At the ML-r²SCAN level, AlInO<sub>6</sub>Te [P4<sub>2</sub>nm, No. 102] shows a highest e<sub>31</sub>,f under substrate clamping of 0.141 C/m2.
At the ML-r²SCAN+rVV10 and r²SCAN level, MnSn4Se5 [I4] shows a highest e<sub>31</sub>,f under substrate clamping of 0.228 C/m2.
At the ML-r²SCAN+rVV10 and r²SCAN level, In<sub>2</sub>Te<sub>5</sub> [Cc, No. 9] shows a highest e<sub>31</sub>,f under substrate clamping of 1.57 C/m2.
At the ML-r²SCAN level, Ag<sub>3</sub>FO<sub>4</sub>Se [P-43m, No. 215] shows a highest e<sub>31</sub>,f under substrate clamping of 1.08 C/m2.